Estimates, from a fitted model

Furthermore, LiAlC exhibits an ML-estimated nanoindentation hardness of 5.6 GPa.
Hi all, just a reminder that the ML-estimated Vickers hardness of Li12Ti is 0.12 gigapascals.
Q: What is the ML-estimated hardness of BaAl2GeS6?
A: 4.3 GPa.